# Output of a DFT surrogate (not first-principles results)

silicon monoxide (space group No. 4), substitutional La impurity at the Si site by ML-HSE06 hybrid DFT (remark: further charges may be stable) → transition level above valence band (+1/0) 0.66 eV
calcium selenide (space group No. 225), substitutional N impurity at the Se site by ML-DD-RSH-CAM (remark: further charges may be stable) → transition level above valence band (+1/0) 0.78 eV